ML estimates for known or invented materials:

At the ML-r2SCAN+rVV10, quasi-harmonic to first order level, NdRu2O5 [#55] shows an αV/3 at 300 K (r2SCAN) of 5.8 ppm/K. At the ML-r2SCAN, quasi-harmonic to first order level, MnSiO4 [#31] shows an αV/3 at 300 K (r2SCAN) of 4.9 ppm/K. At the ML-r2SCAN level, GeIn2 [#225] shows an average linear thermal expansivity at T = 300 K of 18.2 ppm/K. According to ML-r2SCAN, quasi-harmonic to first order, Co5Al4Si [#123] has an αV/3 at 300 K (r2SCAN) of 9.5 ppm/K. According to ML-r2SCAN, quasi-harmonic to first order, Hf2IrPt5 [#55] has an αV/3 at 300 K (r2SCAN) of 7.9 ppm/K. At the ML-r2SCAN, quasi-harmonic to first order level, Co2CrAl [#225] shows an αV/3 at 300 K (r2SCAN) of 8.9 ppm/K. At the ML-r2SCAN+rVV10, quasi-harmonic to first order level, Ga2Sn4O11 [#2] shows an αV/3 at 300 K (r2SCAN) of 3.1 ppm/K. According to ML-r2SCAN, quasi-harmonic to first order, HfNi2B2 [#139] has an αV/3 at 300 K (r2SCAN) of 7.6 ppm/K.